Estimates for ideal, clean interfaces

Task: estimate the ML-estimated r2SCAN+rVV10 result for LuS (100) [Fm-3m]/PdCu3 (111) [Pm-3m].
Answer: ideal work of separation 2.24 J m⁻²

Task: estimate the ML-estimated r2SCAN+rVV10 result for ScS (100) [Fm-3m]/BaSnF6 (01-12) [R-3] (remark: this method failed a lab check: work of separation).
Answer: ideal work of separation 1.46 J m⁻²

Task: estimate the ML-estimated r2SCAN+rVV10 result for MgO (100) [Fm-3m]/FeSe2 (101) [Pnnm].
Answer: ideal work of separation 0.45 J m⁻²

Q: What does ML-estimated r2SCAN+rVV10 give for PbS (111) [Fm-3m]/Bi2Se3O10 (100) [C2/c]?
A: The ideal work of separation is 0.29 J m⁻².

Q: What does ML-estimated r2SCAN+rVV10 give for Pm-3m Cu3Au(111) on R-3m Cs2O(0001) (remark: this method failed a lab check: work of separation)?
A: The ideal work of separation is 0.63 J m⁻².

Q: What does ML-estimated r2SCAN+rVV10 give for I4/m Zr5Te4(110) on P-4m2 AlGaAs2(100) [zincblende (110)] (remark: this method failed a lab check: work of separation)?
A: The ideal work of separation is 0.67 J m⁻².

Task: estimate the ML-estimated r2SCAN+rVV10 result for ThIr5 (0001) [P6/mmm]/Ti2InN (0001) [P63/mmc].
Answer: ideal work of separation 6.68 J m⁻²

Q: What does ML-estimated r2SCAN+rVV10 give for NbTe4 (100) [P4/mcc]/Pd (111) [Fm-3m]?
A: The ideal work of separation is 1.79 J m⁻².

Q: What does ML-estimated r2SCAN+rVV10 give for Fm-3m K2O(111) on I4/mmm Dy2O2Te(101)?
A: The ideal work of separation is 0.65 J m⁻².

Q: What does ML-estimated r2SCAN+rVV10 give for V2GaC (0001) [P63/mmc]/PbTi3O7 (001) [P21/m] (remark: this method failed a lab check: work of separation)?
A: The ideal work of separation is 2.98 J m⁻².

Q: What does ML-estimated r2SCAN+rVV10 give for Ca (111) [Fm-3m]/HoN (100) [Fm-3m] (remark: this method failed a lab check: work of separation)?
A: The ideal work of separation is 1.37 J m⁻².

Task: estimate the ML-estimated r2SCAN+rVV10 result for SrPd5 (11-21) [P6/mmm]/LiPd (10-10) [P-6m2].
Answer: ideal work of separation 2.62 J m⁻²

Task: estimate the ML-estimated r2SCAN+rVV10 result for K2S (110) [Fm-3m]/Cu3NbS4 (100) [P-43m].
Answer: ideal work of separation 0.95 J m⁻²

Task: estimate the ML-estimated r2SCAN+rVV10 result for Ni3B (010) [Pnma]/CaF2 (111) [Fm-3m] (remark: this method failed a lab check: work of separation).
Answer: ideal work of separation 0.87 J m⁻²

Q: What does ML-estimated r2SCAN+rVV10 give for Ti8C5 (01-12) [R-3m]/TiH2 (112) [I4/mmm]?
A: The ideal work of separation is 3.1 J m⁻².

Task: estimate the ML-estimated r2SCAN+rVV10 result for an Ir (111)/TaN-terminated TaN (10−11) (tungsten carbide type) stack (remark: this method has passed no lab check, and failed one on pairs that react).
Answer: ideal work of separation 3.83 J m⁻²

Q: What does ML-estimated r2SCAN+rVV10 give for LaSn3 (111) [Pm-3m]/RbHoS2 (0001) [R-3m] (remark: this method failed a lab check: work of separation)?
A: The ideal work of separation is 0.24 J m⁻².

Q: What does ML-estimated r2SCAN+rVV10 give for MnTe (10-10) [P63/mmc]/LaSeF (10-10) [P63/mmc]?
A: The ideal work of separation is 0.58 J m⁻².

Q: What does ML-estimated r2SCAN+rVV10 give for HoHg (110) [Pm-3m]/TiB (001) [Pnma]?
A: The ideal work of separation is 2.98 J m⁻².

Q: What does ML-estimated r2SCAN+rVV10 give for Bi (01-12) [R-3m]/PrPt2 (111) [Fd-3m]?
A: The ideal work of separation is 1.93 J m⁻².

Task: estimate the ML-estimated r2SCAN+rVV10 result for Ag (111) [Fm-3m]/Hf (0001) [P63/mmc].
Answer: ideal work of separation 3.08 J m⁻²

Task: estimate the ML-estimated r2SCAN+rVV10 result for Cu (110) [Fm-3m]/HfMo2 (110) [Fd-3m].
Answer: ideal work of separation 3.85 J m⁻²

Task: estimate the ML-estimated r2SCAN+rVV10 result for ScAlN2 (010) [Pmc21] [wurtzite (10-10)]/KBr (100) [Fm-3m].
Answer: ideal work of separation 0.58 J m⁻²

Task: estimate the ML-estimated r2SCAN+rVV10 result for Pd7Se2 (10-1) [P21/c]/ZnAl2Se4 (100) [I-4] (remark: this method failed a lab check: work of separation).
Answer: ideal work of separation 1.23 J m⁻²

Task: estimate the ML-estimated r2SCAN+rVV10 result for MoC (11-20) [P-6m2]/DyCl3 (010) [Cmcm] (remark: this method failed a lab check: work of separation).
Answer: ideal work of separation 0.73 J m⁻²

Q: What does ML-estimated r2SCAN+rVV10 give for FeNi (101) [P4/mmm]/CdSe (0001)A [P63mc] (remark: this method failed a lab check: work of separation)?
A: The ideal work of separation is 1.5 J m⁻².

Task: estimate the ML-estimated r2SCAN+rVV10 result for V3B4 (001) [Immm]/ScPO4 (110) [I41/amd] (remark: this method failed a lab check: work of separation).
Answer: ideal work of separation 1.48 J m⁻²

Q: What does ML-estimated r2SCAN+rVV10 give for Cmcm ZrGe2(001) on I41/amd WB(001)?
A: The ideal work of separation is 2.79 J m⁻².

Q: What does ML-estimated r2SCAN+rVV10 give for Ni3Si (100) [Pm-3m]/BN (110) [F-43m] (remark: this method failed a lab check: work of separation)?
A: The ideal work of separation is 2.62 J m⁻².

Task: estimate the ML-estimated r2SCAN+rVV10 result for Ag (110) [Fm-3m]/CuInS2 (101) [I-42d] (remark: this method failed a lab check: work of separation).
Answer: ideal work of separation 1.26 J m⁻²

Task: estimate the ML-estimated r2SCAN+rVV10 result for an Au (001)/scheelite-type SrMoO4 (001) stack (remark: this method failed a lab check: a work of adhesion's change between two substrates).
Answer: ideal work of separation 0.55 J m⁻²

Q: What does ML-estimated r2SCAN+rVV10 give for F-43m GaP(100) on R3c BiFeO3(11-20)?
A: The ideal work of separation is 1.59 J m⁻².